Calculated results with some random noise added

1. baddeleyite-type HfO2, nearest-neighbor pair of an O vacancy and a Zr atom occupying a Hf site: approximate HSE06 complex binding energy, Zr_Hf(0) + v_O(-1) → Zr_Hf–v_O(-1) -0.11 eV
2. β-Ga2O3, complex of Sn at a Ga site and an O atom at an interstitial site: approximate HSE06 (remark: Sn_Ga–O_i(+1) is lower with its parts further apart) binding energy evaluated at mid-gap 0.11 eV
3. Hf0.5Zr0.5O2 in hafnia's polar orthorhombic form, with Hf and Zr in alternate (001) planes, substitutional Ta on the Hf sublattice next to interstitial O: approximate HSE06 (remark: the host may rearrange around Ta_Hf–O_i(-3)) binding energy (positive if they attract) (Ta_Hf(-1) + O_i(-2) → Ta_Hf–O_i(-3)) 0.1 eV
4. 4H-SiC, Be in place of one Si atom paired with Mg at a Si site: approximate HSE06 binding energy for Be_Si(0) + Mg_Si(0) → Be_Si–Mg_Si(0) 0.79 eV